formula & symmetry & case & functional & remark & result \\
\hline
NiHg3S4 & P42/m & - & ML-r²SCAN & - & effective hole mass 1.4 mₑ \\
antimony & R-3m & dilute Zr impurity & ML-r²SCAN+rVV10 & - & solution energy E_sol (elemental solute reference) 0.3 eV \\
amorphous Pd0.78B0.15Ti0.07 & - & - & ML-r²SCAN & a learned potential made the glass; the modulus is about 15% above a fully relaxed glass's & elastic modulus 86 GPa \\
Fe10Co7Ni3 & P-6m2 & - & ML-r²SCAN & - & bulk resistivity at room temperature 5 μΩ cm \\
iron & P6/mmm & dilute Co impurity & ML-r²SCAN & - & solution energy E_sol (elemental solute reference) 0.0 eV \\
CsCoPdF5 & P-1 & - & ML-r²SCAN & - & effective hole mass 5 mₑ \\
CuAu(101)/polar orthorhombic hafnia-type ZrO2(110) & - & - & ML-r²SCAN+rVV10 with HSE06 band edges & - & electron injection barrier 2.5 eV \\
Ru4Al3Ga2 & P4/mmm & Al_Ru + Ru_Al antisite pair, charge: 0 & ML-r²SCAN & - & site-exchange energy for two neighboring atoms 1.8 eV \\
Ba5P2O2 & Fmmm & at 300 K & ML-r²SCAN & - & isotopically pure lattice thermal conductivity 0.9 W/m-K \\
(0001) YCuSnTe2S2 surface & P-3m1 & - & ML-r²SCAN+rVV10 & - & γ_surf 0.2 J m-2 \\
(001) K2SrLiTiSnAs4 surface & P1 & - & ML-r²SCAN+rVV10 & - & ionization potential (IP) 2.3 eV \\
Ag3Co(NO2)6 & R-3 & - & ML-r²SCAN+U & - & formation energy from the elements -0.3 eV atom⁻¹ \\
(010) ZnNi8Co3(PO4)8 surface & P1 & - & ML-r²SCAN+U & - & ionization potential (IP) 6.5 eV \\
amorphous La55Nb45 oxide & - & - & ML-r²SCAN+rVV10 & a learned potential made the glass & elastic modulus 77 GPa \\
VCo2Ga on diamond(110) & - & - & ML-r²SCAN & - & γ_int 4.2 J m-2 \\
KGdMnSe3 & Cmcm & potassium hopping between interstitial positions, ion charge: 2, path: the easiest & ML-HSE06 on a learned potential's paths & - & migration energy ΔE_m 0.3 eV \\